Estimated by a model fitted to DFT

Q: What does ML-HSE06 give for a Ca atom occupying an Al site next to interstitial F in α-Al2O3?
A: The fixed-charge binding energy for Ca_Al(+1) + F_i(+1) → Ca_Al–F_i(+2) is 0.77 eV.

Q: What does ML-HSE06 give for Cl on O's site next to Se on O's site in bixbyite In2O3 (space group Ia-3)?
A: The binding energy for all-neutral constituents is 0.09 eV.

Task: estimate the estimated HSE06 result for F on C's site next to Mg on Si's site in 4H-SiC.
Answer: E_B (neutral) 5.74 eV

Q: What does estimated HSE06 give for B on Si's site next to Be on Si's site in silicon?
A: The fixed-charge binding energy for B_Si(-1) + Be_Si(-2) + h⁺ → B_Si–Be_Si(-2) is -0.48 eV.

Q: What does estimated HSE06 give for one Na atom in an interstitial position with Cu at an interstitial site as its nearest neighbour in tungstenite (WS2) (space group P63/mmc)?
A: The binding energy of the pair in charge state +1 is 0.12 eV.

Q: What does estimated HSE06 give for interstitial fluorine beside tin on the gallium site in wurtzite GaN?
A: The binding energy (positive if they attract) (Fermi level at mid-gap) is 0.62 eV.

Q: What does surrogate HSE06 give for Se occupying one N site adjacent to a single Fe interstitial in wurtzite AlN?
A: The binding energy (positive if they attract) (Se_N(+1) + Fe_i(0) → Se_N–Fe_i(+1)) is 0.23 eV.

Q: What does surrogate HSE06 give for a Cl atom at an interstitial site beside Ga at a P site in zinc-blende InP?
A: The energy lowering upon pairing, Ga_P(0) + Cl_i(+1) → Ga_P–Cl_i(+1) is 0.8 eV.

Q: What does ML-HSE06 give for a vacancy on the Hf sublattice immediately neighbouring Sb occupying one Hf site in HfSiO4 (space group I41/amd)?
A: The binding energy (attraction positive) for Sb_Hf(-1) + v_Hf(-4) → Sb_Hf–v_Hf(-5) is -0.85 eV.

Q: What does ML-predicted HSE06 give for the nearest-neighbour configuration of the O_i defect and Cd on the Hf sublattice in polar orthorhombic HfO2?
A: The binding energy (Fermi level at the conduction band's bottom) is -0.16 eV.

Q: What does surrogate HSE06 give for S at an O site paired with a Fe interstitial in β-Ga2O3?
A: The fixed-charge binding energy for S_O(+2) + Fe_i(+2) → S_O–Fe_i(+4) is -0.74 eV.

Task: estimate the surrogate HSE06 result for the 1NN complex of an interstitial Na atom with C on the O sublattice in bixbyite Sc2O3.
Answer: neutral binding energy 2.9 eV

Task: estimate the ML-estimated HSE06 result for a nearest-neighbor pair of a Na_i interstitial and beryllium in place of one germanium atom in zinc-blende SiGe (space group F-43m) (an ordered alloy).
Answer: binding energy (positive if they attract) (between neutral defects) 1.91 eV

Task: estimate the ML-predicted HSE06 result for the Cu_i defect immediately neighbouring substitutional Mg on the C site in C (space group Fd-3m).
Answer: reaction energy gain for Mg_C(-2) + Cu_i(+1) → Mg_C–Cu_i(-1) 3.99 eV

Task: estimate the surrogate HSE06 result for a complex of substitutional aluminum on the silicon sublattice and substitutional tantalum on the silicon sublattice in β-Si3N4.
Answer: binding energy (positive if they attract) (Al_Si(-1) + Ta_Si(+1) → Al_Si–Ta_Si(0)) 0.64 eV

Task: estimate the estimated HSE06 result for an oxygen atom at an interstitial site beside a chromium atom at an interstitial site in monoclinic ZrO2.
Answer: binding energy (positive if they attract) (Cr_i(-1) + O_i(-2) → Cr_i–O_i(-3)) -0.05 eV

Q: What does ML-predicted HSE06 give for C at a site normally held by N paired with one Ba atom in place of a host B atom at nearest-neighbour distance in hexagonal BN?
A: The binding energy of the -2 complex is -1.21 eV.

Q: What does surrogate HSE06 give for In on Y's site next to Nb on Y's site in bixbyite Y2O3?
A: The association energy for In_Y(-1) + Nb_Y(0) → In_Y–Nb_Y(-1) is 0.35 eV.

Q: What does ML-HSE06 give for interstitial Mn beside W on the Ga site in ZB GaAs?
A: The binding energy (positive if they attract) (W_Ga(+1) + Mn_i(+1) → W_Ga–Mn_i(+2)) is 0.26 eV.

Q: What does ML-predicted HSE06 give for substitutional magnesium on the gallium sublattice paired with tantalum in place of one gallium atom in InGaZnO4 (space group P2/m) (an ordered alloy)?
A: The complex binding energy for total charge +1 is 0.87 eV.

Task: estimate the ML-estimated HSE06 result for the nearest-neighbour pair of the Si vacancy and N substituting for O in alpha-quartz SiO2.
Answer: binding energy (positive if they attract) (N_O(-1) + v_Si(-2) → N_O–v_Si(-3)) 1.03 eV

Q: What does estimated HSE06 give for the Si_Ga-Cl_i complex in CuAu-type InGaAs2 (an ordered alloy)?
A: The reaction energy gain for Si_Ga(+1) + Cl_i(+1) → Si_Ga–Cl_i(+2) is -0.03 eV.

Task: estimate the ML-estimated HSE06 result for C on O's site next to a vacancy of Zn in wurtzite ZnO.
Answer: binding energy (positive if they attract) (C_O(0) + v_Zn(-2) → C_O–v_Zn(-2)) 0.4 eV

Q: What does ML-predicted HSE06 give for interstitial Fe beside substitutional Cl on the S sublattice in bulk 2H-MoS2?
A: The binding energy at E_F = the conduction band's bottom is 0.35 eV.

Q: What does ML-estimated HSE06 give for a nearest-neighbor pair of tantalum at a hafnium site and indium at a hafnium site in HfZrO4 (space group Pc) (an ordered alloy)?
A: The binding energy with pair and constituents neutral is 4.23 eV.

Task: estimate the estimated HSE06 result for the S vacancy beside a W_Zn substitution in zinc-blende ZnS.
Answer: binding energy, neutral complex from neutral partners 1.37 eV

Task: estimate the ML-estimated HSE06 result for the F_O-C_i complex in rutile TiO2 (space group P42/mnm).
Answer: charge-conserving binding energy for F_O(+1) + C_i(-1) → F_O–C_i(0) 0.21 eV

Q: What does estimated HSE06 give for a single F atom replacing O with one Zn atom in place of a host Si atom as its nearest neighbour in zircon (ZrSiO4)?
A: The binding energy for F_O(+1) + Zn_Si(+1) → F_O–Zn_Si(+2) is 0.56 eV.

Q: What does ML-HSE06 give for C occupying one O site with the Li interstitial as its nearest neighbour in alpha-SnO?
A: The defect-pair binding energy for C_O(0) + Li_i(+1) → C_O–Li_i(+1) is 0.28 eV.